1. tetragonal UCs2H2Cl4 (No. 139): ML-r2SCAN+U shifted to the HSE06 gap lowest photon energy with direct absorption coefficient α$_{dir}$ ≥ 10 μm⁻¹ 5.3 eV
2. Sr$_6$CaHf(LaO$_3$)$_6$ (R-3): ML-DFT-r2SCAN elastic stiffness C13 58 GPa
3. HfCo$_2$Ga$_3$ (P6/mmm): ML-DFT-r2SCAN reflectance at a wavelength of 550 nm 46 %
4. AuVO3 (Cmcm): ML-DFT-r2SCAN Young's modulus E 35 GPa